Q: What does ML-r2SCAN+rVV10 give for YB₄(100) deposited on Ge(110) (remark: this method failed a lab check)?
A: The work of separation is 2.32 J/m².

Task: estimate the ML-r2SCAN+rVV10 with HSE06 band edges result for the ML HfSe₂/TaN(110) interface (remark: this method failed a lab check).
Answer: electron barrier 0.14 eV